Within ML-r2SCAN+rVV10, amorphous Sb71P19Ba5Na5 oxide (remark: a learned potential made the glass) is found to have a ΔEf of -1.71 eV/atom.
Within ML-r2SCAN+rVV10, Ti21Sb47Se32 glass (at.%) (remark: a learned potential made the glass) is found to have a ΔEf of -0.38 eV/atom.
Within ML-r2SCAN+rVV10, H32N7Si61 glass (density 1.966 g/cm³) (remark: a learned potential made the glass) is found to have a ΔEf of 0.06 eV/atom.
Within ML-r2SCAN+rVV10, amorphous Al48Hf36Mg16 oxide (remark: a learned potential made the glass) is found to have a ΔEf of -3.40 eV/atom.
Y2O3–Al2O3–ZrO2 glass (84.5 mol% Y2O3, 9.7 mol% Al2O3, 5.8 mol% ZrO2) was studied in ML-r2SCAN+rVV10 (remark: a learned potential made the glass), where its ΔEf equals -3.75 eV/atom.
Within ML-r2SCAN+rVV10, amorphous Si85Lu15 oxide (remark: a learned potential made the glass) is found to have a ΔEf of -3.06 eV/atom.
amorphous Ba68Nb16H10O6 at 2.457 g/cm³ was studied in ML-r2SCAN+rVV10 (remark: a learned potential made the glass), where its ΔEf equals -0.17 eV/atom.
Within ML-r²SCAN, glassy Co47W26Sr17C10 (at.%) (remark: a learned potential made the glass) is found to have a ΔEf of 0.28 eV/atom.
Within ML-r2SCAN+rVV10, Si0.6Al0.4O0.79N0.67 glass (remark: a learned potential made the glass) is found to have a ΔEf of -2.11 eV/atom.
Within ML-r2SCAN+rVV10, amorphous Sb61Bi16Se23 (remark: a learned potential made the glass) is found to have a ΔEf of -0.03 eV/atom.
Bi0.86Al0.14O1.09N0.27 glass was studied in ML-r2SCAN+rVV10 (remark: a learned potential made the glass), where its ΔEf equals -1.34 eV/atom.
Within ML-r²SCAN, glassy Fe34Co31B35 (at.%) (remark: a learned potential made the glass) is found to have a ΔEf of -0.04 eV/atom.